Neural-network predictions for real and hypothetical materials (not simulated directly):

Within ML-r2SCAN, melt-quenched amorphous Al₂₉.₃Si₁₂.₆O₃₆N₂₂.₁ (remark: a learned potential made the glass) is found to have a form. energy of -2.28 eV per atom.

Within ML-r²SCAN+D3, Si$_{10}$Sb$_{11}$Se$_{66}$Te$_{13}$ glass (remark: a learned potential made the glass) is found to have a form. energy of -0.12 eV per atom.

Within ML-r2SCAN, Si$_{0.9}$Y$_{0.1}$O$_{1.567}$N$_{0.255}$ glass (remark: a learned potential made the glass) is found to have a form. energy of -2.67 eV per atom.

Within ML-r2SCAN, Ge$_{0.62}$Al$_{0.3}$Mg$_{0.08}$O$_{1.244}$N$_{0.351}$ glass (remark: a learned potential made the glass) is found to have a form. energy of -2.06 eV per atom.

S$_{52}$Si$_{9}$Te$_{39}$ glass was studied in ML-r²SCAN+D3 (remark: a learned potential made the glass), where its form. energy equals -0.10 eV per atom.

Within ML-r2SCAN, Y$_{0.48}$Si$_{0.43}$Ti$_{0.09}$O$_{0.955}$N$_{0.537}$ glass (remark: a learned potential made the glass) is found to have a form. energy of -2.66 eV per atom.

Ga$_{15}$Si$_{41}$S$_{39}$Se$_{5}$ glass was studied in ML-r²SCAN+D3 (remark: a learned potential made the glass), where its form. energy equals -0.37 eV per atom.

Within ML-r²SCAN+D3, Ga$_{30}$Ge$_{7}$Se$_{45}$Te$_{18}$ glass (remark: a learned potential made the glass) is found to have a form. energy of -0.39 eV per atom.

75Al$_{2}$O$_{3}$–21Y$_{2}$O$_{3}$–4Ta$_{2}$O$_{5}$ glass (mol%) was studied in ML-r2SCAN (remark: a learned potential made the glass), where its form. energy equals -3.26 eV per atom.

Ge$_{17}$As$_{7}$S$_{64}$Se$_{12}$ glass was studied in ML-r²SCAN+D3 (remark: a learned potential made the glass), where its form. energy equals -0.12 eV per atom.

Within ML-r2SCAN, amorphous Si45Sr37Al12Ti6 oxide (remark: a learned potential made the glass) is found to have a form. energy of -3.15 eV per atom.

Within ML-r2SCAN, amorphous Si72Al16Y12 oxynitride with 6% N (remark: a learned potential made the glass) is found to have a form. energy of -2.90 eV per atom.

Si$_{0.84}$La$_{0.14}$Sr$_{0.02}$O$_{1.413}$N$_{0.331}$ glass was studied in ML-r2SCAN (remark: a learned potential made the glass), where its form. energy equals -2.63 eV per atom.

Within ML-r2SCAN, amorphous Si65Sc35 oxide (remark: a learned potential made the glass) is found to have a form. energy of -3.14 eV per atom.

Ge$_{12}$Y$_{7}$Se$_{81}$ glass was studied in ML-r²SCAN+D3 (remark: a learned potential made the glass), where its form. energy equals -0.18 eV per atom.

amorphous Si87Pd13 oxynitride with 14% N was studied in ML-r2SCAN (remark: a learned potential made the glass), where its form. energy equals -2.47 eV per atom.

Ge$_{16}$Sb$_{84}$ glass was studied in ML-r²SCAN+D3 (remark: a learned potential made the glass), where its form. energy equals 0.00 eV per atom.

Within ML-r²SCAN+D3, amorphous Si18As13Se69 (remark: a learned potential made the glass) is found to have a form. energy of -0.22 eV per atom.

Within ML-r2SCAN, Mg$_{0.49}$Si$_{0.43}$La$_{0.08}$O$_{1.015}$N$_{0.303}$ glass (remark: a learned potential made the glass) is found to have a form. energy of -2.54 eV per atom.

amorphous Si81Rh11Ti8 oxynitride with 30% N was studied in ML-r2SCAN (remark: a learned potential made the glass), where its form. energy equals -2.20 eV per atom.

Within ML-r²SCAN+D3, As$_{38}$Si$_{11}$Ge$_{4}$Ga$_{47}$ glass (remark: a learned potential made the glass) is found to have a form. energy of -0.39 eV per atom.

As$_{23}$Sb$_{29}$Se$_{21}$Te$_{27}$ glass was studied in ML-r²SCAN+D3 (remark: a learned potential made the glass), where its form. energy equals 0.00 eV per atom.

amorphous Te39Sb16Se45 was studied in ML-r²SCAN+D3 (remark: a learned potential made the glass), where its form. energy equals 0.00 eV per atom.

amorphous Al64Y30Si6 oxide was studied in ML-r2SCAN (remark: a learned potential made the glass), where its form. energy equals -3.33 eV per atom.

Within ML-r²SCAN+D3, amorphous As27S73 (remark: a learned potential made the glass) is found to have a form. energy of 0.00 eV per atom.

Within ML-r²SCAN+D3, Ga$_{20}$Sb$_{3}$Te$_{68}$Se$_{9}$ glass (remark: a learned potential made the glass) is found to have a form. energy of -0.12 eV per atom.

amorphous Sb19Ga19Te62 was studied in ML-r²SCAN+D3 (remark: a learned potential made the glass), where its form. energy equals -0.13 eV per atom.

Within ML-r2SCAN, amorphous La46Y42Si12 oxide (remark: a learned potential made the glass) is found to have a form. energy of -3.47 eV per atom.

Within ML-r2SCAN, 92SiO$_{2}$–8SrO glass (mol%) (remark: a learned potential made the glass) is found to have a form. energy of -2.95 eV per atom.

37.9Al$_{2}$O$_{3}$–34.5Ta$_{2}$O$_{5}$–17.2SrO–10.3SiO$_{2}$ glass (mol%) was studied in ML-r2SCAN (remark: a learned potential made the glass), where its form. energy equals -3.08 eV per atom.

Within ML-r2SCAN, amorphous Al43La39Si11Ti7 oxide (remark: a learned potential made the glass) is found to have a form. energy of -3.38 eV per atom.

amorphous Si56Sc44 oxynitride with 22% N was studied in ML-r2SCAN (remark: a learned potential made the glass), where its form. energy equals -2.79 eV per atom.